strontium iron nitride (Sr6FeN5) [P6_3/mcm, no. 193], (10-12) face, from the bulk band edges by ML-HSE06 => ionization potential 2.28 eV
SiO2 [P42/mnm], (101) surface, from the bulk band edges by ML-r2SCAN => ionization potential 8.47 eV
Ge24PN31 (0001) [R3m, no. 160], from the bulk band edges by ML-HSE06 => ionization potential 6.94 eV
mercury cobalt oxide (HgCo2O4) [Fd-3m, no. 227], (100) face, from the bulk band edges by ML-HSE06 => ionization potential 6.50 eV
CaLaB5O10 (10-1) [P2_1/c, no. 14], from the bulk band edges by ML-HSE06 => ionization potential 7.80 eV
Ba3PdBi2 [Pnma], (111) surface, from the bulk band edges by ML-HSE06 => ionization potential 2.47 eV
Tutton salt Tl2Cu(SeO4)2·6H2O (010), from the bulk band edges by ML-HSE06 => ionization potential 7.46 eV
SbOCl (101) [Pnma, no. 62], from the bulk band edges by ML-HSE06 => ionization potential 6.79 eV
scandium oxide (Sc2O3) [Ia-3, no. 206], (111) face, from the bulk band edges by ML-HSE06 => ionization potential 7.45 eV
SrLa2TeO7 [P21/c], (100) surface, from the bulk band edges by ML-r2SCAN => ionization potential 4.52 eV
lithium thallium zinc telluride (LiTlZnTe2) [C2/m, no. 12], (31-2) face, from the bulk band edges by ML-r2SCAN => ionization potential 4.84 eV
C15H24N2O4 (10-1) [P1, no. 1], from the bulk band edges by ML-HSE06 => ionization potential 5.94 eV
CoAlTbSF7 (011) [P-1, no. 2], from the bulk band edges by ML-HSE06 (remark: 4f levels left out) => ionization potential 8.29 eV
AgNiSO4 (100) [Fddd, no. 70], from the bulk band edges by ML-r2SCAN => ionization potential 6.44 eV
manganese vanadium oxide (MnVO3) [Cc, no. 9], (11-2) face, from the bulk band edges by ML-HSE06 => ionization potential 6.02 eV
In5Cs7Si6O22 (010) [Pm, no. 6], from the bulk band edges by ML-r2SCAN => ionization potential 4.13 eV
KTlGa2Cl8 [R-3], (01-18) surface, from the bulk band edges by ML-HSE06 => ionization potential 8.34 eV
Ho2VO8P (100) [I-4m2, no. 119], from the bulk band edges by ML-r2SCAN (remark: 4f levels left out) => ionization potential 7.98 eV
scandium rhodium gallium antimonide (Sc2Rh2GaSb) [I-42d, no. 122], (101) face, from the bulk band edges by ML-HSE06 => ionization potential 4.09 eV
Dy2Si2O7 (110) [Pnma, no. 62], from the bulk band edges by ML-r2SCAN (remark: 4f levels left out) => ionization potential 7.50 eV
AgZn2AlS4 [P63/mmc], (10-12) surface, from the bulk band edges by ML-HSE06 => ionization potential 6.41 eV
CrLuO4F (20-1) [C2/m, no. 12], from the bulk band edges by ML-r2SCAN => ionization potential 8.93 eV
BaNi2(AsO4)2 [R-3], (01-15) surface, from the bulk band edges by ML-HSE06 => ionization potential 8.43 eV
ZnSe [F-43m], (100) surface, from the bulk band edges by ML-HSE06 => ionization potential 5.90 eV
Ge3N4 (100) [Fd-3m, no. 227], from the bulk band edges by ML-HSE06 => ionization potential 6.92 eV
strontium hafnium nitride (Sr4HfN4) [P2_1/c, no. 14], (100) face, from the bulk band edges by ML-HSE06 => ionization potential 2.38 eV
Li2HfO6H6 (10-11) [R-3, no. 148], from the bulk band edges by ML-HSE06 => ionization potential 6.91 eV
Ba8As4H2O [I4/mmm], (101) surface, from the bulk band edges by ML-r2SCAN+rVV10 => ionization potential 2.38 eV
niobium bromide (NbBr4) [C2/m, no. 12], (20-1) face, from the bulk band edges by ML-HSE06 => ionization potential 6.79 eV
Mg3SeS2 (001) [Immm, no. 71], from the bulk band edges by ML-r2SCAN => ionization potential 5.47 eV
MgSb2O6 (10-10) [P-31m, no. 162], from the bulk band edges by ML-HSE06 => ionization potential 8.93 eV
K2In2B2P4O16(OH)2 [P-1], (120) surface, from the bulk band edges by ML-r2SCAN => ionization potential 7.81 eV